Predictions of a model fitted to DFT (not calculations):

compound	space group	functional	shear modulus [GPa]
Mg3Mn4GeN8	R3m	ML-DFT (r2SCAN)	94
Cu₂Te₂Se₃S₃	P1̄	ML-r²SCAN+rVV10	11.4
TiIn₇C₈ (titanium indium carbide)	Fm3̄m	ML-DFT (r2SCAN)	66
intermetallic CsNi₂Mg₂	I4/mmm	ML-DFT (r2SCAN)	12.9
intermetallic Ni₆IrRu	P6̄m2	ML-DFT (r2SCAN)	89
NIrSb	Pnma	ML-DFT (r2SCAN)	88
WMo₂C₃ (tungsten molybdenum carbide)	R32	ML-DFT (r2SCAN)	240
CsLaAu₂Sb₂ (cesium lanthanum gold antimonide)	P4̄3m	ML-DFT (r2SCAN)	22.0